ML estimates for possibly hypothetical materials (not first-principles results).

Compound	Space group	Case	Functional	Result
RbReO4	Pbcn	Re vacancy (V_Re) diffusion, ion charge: 3, path: the easiest	ML-HSE06 on a learned potential's paths	diffusion barrier 1.35 eV
V2Ga	I4/mcm	(001) surface	ML-r²SCAN	work function φ 4.47 eV
Li7Zr16SiN25	Cmcm	-	ML-HSE06	predicted band gap 1.44 eV
Fm-3m MnSe(100) on F-43m InP(100), fit 2	-	-	ML-r2SCAN+rVV10 with HSE06 band edges	valence band discontinuity ΔE_v (positive if higher in MnSe) 0.13 eV